Estimated by a model fitted to DFT

{"compound": "ZnS", "space_group": "F-43m", "system": "Co migration by the interstitial mechanism, zinc-blende, charge +1", "method": "ML-r2SCAN", "migration barrier [eV]": 0.63}
{"compound": "zincblende zinc selenide", "system": "beryllium interstitial migration, q=+2", "method": "estimated HSE06", "migration barrier [eV]": 0.72}
{"compound": "GaAs", "space_group": "F-43m", "system": "Al migration by the interstitial mechanism, zinc-blende, charge 0", "method": "ML-predicted r2SCAN", "migration barrier [eV]": 1.26}
{"compound": "ZnTe", "space_group": "F-43m", "system": "Cr migration by the interstitial mechanism, zinc-blende, charge +1", "method": "ML-estimated r2SCAN", "migration barrier [eV]": 0.53}